# Values estimated by a neural network for known or invented materials (not simulated directly)

| formula | space group | theory | remark | result |
|---|---|---|---|---|
| SrHf₄N₆ (100) | C2/m | ML-r2SCAN | - | VBM depth below vacuum 1.65 eV |
| film of PrH₂(110) on rhombohedral Ga₂O₃(01-12), lattice match 2 | - | ML-r²SCAN+rVV10 | this method failed a lab check | ideal work of separation 1.79 J/m² |